The following values are all machine-learning estimates of the named functional's results, rather than calculations or measurements. Some random noise has been added.

For one C atom in an interstitial position in the first coordination shell of a single Ti atom replacing Ga in InGaAs2 (P-4m2), the pair dissociation energy (energy needed to split the neutral pair into isolated neutral defects) at the estimated HSE06 level of theory is about 1.45 eV.
We consider one Re atom in place of a host Hf atom in the first coordination shell of a vacancy left by a missing O atom in HfO2 (Pca21), for which the estimated HSE06 neutral binding energy (referenced to the two isolated neutral defects, positive if pairing is favoured) is about 2.9 eV.
Method: estimated HSE06; property: neutral-state binding energy; structure: a single Bi atom replacing O with the Si_O substitutional defect as its nearest neighbour in rutile SnO2; value: about -1.8 eV.
This section concerns a defect pair in cubic BN with Br on the N sublattice next to the W-on-B substitution, whose binding energy (separated minus paired, all defects neutral) in estimated HSE06 is -0.89 eV.
For tetragonal SrTiO3 containing an interstitial Mo atom and a single Cl interstitial as nearest neighbours, estimated HSE06 gives the pair dissociation energy (energy needed to split the neutral pair into isolated neutral defects) as 3.2 eV.
Modelling Re substituting for Zr and a single Br atom replacing O in adjacent positions in the ZrSiO4 (I41/amd) lattice (remark: all defects neutral) with estimated HSE06, one finds that the pair binding energy is about 4.4 eV.
Q: What is the estimated HSE06 binding energy (energy released when two neutral defects form a neutral pair) for the Cl-on-S substitution and Te substituting for S on neighbouring sites in zinc-blende ZnS? A: 0.43 eV.
As for an extra Li atom between lattice sites next to Hf on the W sublattice in bulk 2H-WSe2, the pairing energy (isolated neutral defects minus neutral pair, positive if bound) with estimated HSE06 comes out at about 1.00 eV.
Within estimated HSE06, the neutral complex binding energy for a vacancy left by a missing O atom and a single Li atom replacing Ge side by side in GeO2 (P3121) comes to 5.9 eV.
System: Si substituting for N in the first coordination shell of one Ni atom in an interstitial position in wurtzite GaN (remark: all defects neutral); functional: estimated HSE06; defect-pair binding energy: 3.51 eV.
In the estimated HSE06 description of Ti substituting for La adjacent to the Co_La substitutional defect in La2O3, the binding energy (energy released when two neutral defects form a neutral pair) is 1.3 eV.
The pair binding energy (energy of the isolated neutral defects minus that of the neutral pair) obtained with estimated HSE06 for substitutional Sc on the Si site paired with the V_Si defect at nearest-neighbour distance in 3C-SiC is about 2.7 eV.
We consider a single Pd interstitial directly beside the Sb-on-Te substitution in ZnTe, for which the estimated HSE06 binding energy (drop in energy from two distant neutral defects to one neutral pair) is 1.9 eV.
